Values estimated by a neural network for possibly hypothetical materials (not first-principles results):

Compound  Space group  Theory  Result
Co2GaP3Se12  #12  ML-r2SCAN+rVV10 and PBEsol+U  high-frequency dielectric constant 10.9
IrY3O6  #63  ML-r2SCAN meta-GGA  electronic contribution to the dielectric constant from r2SCAN 4.81
SnBe2As6  #12  ML-r2SCAN meta-GGA  high-frequency dielectric constant 13.4
ZrCu2O3  #59  ML-r2SCAN+U  high-frequency dielectric constant 5.69
Mn3Cu6SiSn2Te6Se6  #5  ML-r2SCAN meta-GGA  electronic contribution to the dielectric constant from r2SCAN 11.5
Ru2CaO6  #162  ML-PBEsol+U  high-frequency dielectric constant 8.9
Ta6Sr4O19  #197  ML-r2SCAN meta-GGA  electronic contribution to the dielectric constant from r2SCAN 4.09
SrMgGe2O6  #15  ML-r2SCAN meta-GGA  high-frequency dielectric constant 3.16
AgGeMnS  #160  ML-HSE06 hybrid DFT  high-frequency dielectric constant 10.5
Gd2Y3Ti6V2Se3O14  C2/m  ML-r2SCAN meta-GGA  high-frequency dielectric constant 7.41
CrN  #71  ML-HSE06, on the structure from r2SCANh  ε∞ (HSE06) 12.4
PdPr2BaSe5  #127  ML-HSE06 hybrid DFT  high-frequency dielectric constant 8.3
TiGeRuO6  #4  ML-r2SCAN meta-GGA  high-frequency dielectric constant 8.2
Hg2SiSe4  #167  ML-HSE06, on the structure from r2SCANh  ε∞ (HSE06) 7.26
V2HfSrO8  #2  ML-r2SCAN meta-GGA  high-frequency dielectric constant 3.99
LaGaO3  Imma  ML-r2SCAN meta-GGA  high-frequency dielectric constant 4.62